Estimates, from a fitted model

# ML-estimated coefficient of thermal conductivity [W/(m K)]; ML-estimated mean atomic volume [Å³]; ML-estimated heat of formation [eV/atom]
Fe₃ErCa₄O₁₀ | 3.84 12.45 -2.76
ClCu₆PSe₅ | 0.77 19.27 -0.29
Ag2Se0.96S0.04 | 0.291 20.2 -0.13
Na₀.₈K₀.₂LaTi₂O₆ | 2.10 11.94 -3.32
NaTb(WO4)2 | 2.64 12.69 -2.68
Cd0.94Be0.06Te [F-43m] | 2.51 32.6 -0.49
Ti₂Sc₃LiO₈F₂ | 2.95 11.75 -3.57
Al₂ZnTe₃S | 2.54 27.7 -0.77
Pb₀.₈₆Sn₀.₁₄S | 0.84 25.9 -0.49
technetium trioxide | 86 13.39 -1.39
BeGeSb₀.₇₅As₁.₂₅ | 15.2 21.3 -0.13
CdSr₄Hf₂GeO₁₁ | 1.83 13.83 -3.10
MgSiN₂Yb₀.₀₁₉₄Nd₀.₀₀₀₆O₀.₀₃ | 18.7 10.74 -1.42
CuH4SO6 [C2/c] | 2.40 9.34 -1.20
CrSe3 [Cmcm] | 2.82 21.0 -0.48
GaRbTe₂ | 1.16 35.5 -0.83
TiEuClO₃ | 3.31 15.17 -3.24
Li₀.₂₈Ca₂.₉Ga₂Fe₀.₁Si₃O₁₂ | 4.47 10.89 -3.09
Bi₂AgFeTe₅ | 0.64 29.1 -0.19
Bi₂VNi₆ | 5.8 13.89 -0.06
PdNa₂S₂ | 2.10 20.0 -0.97
Eu11Zn6Sb12 [C2/m] | 1.02 29.6 -0.96
Cd₀.₆Cu₀.₄Cr₂S₄ | 3.17 18.32 -0.85
BiAgTeO | 0.61 21.3 -0.60